Compound & Symmetry & Theory & Bare Drude plasma energy [eV] \\
\hline
Sr₅IrAu₂ & Pbam & ML-r2SCAN meta-GGA & 2.16 \\